# Predictions of a model fitted to DFT for real and hypothetical materials (not simulated directly)

formula  symmetry  theory  K0 [GPa]
Na3Mg3HgBr6Cl5  Cmmm  ML-DFT (r2SCAN)  26.2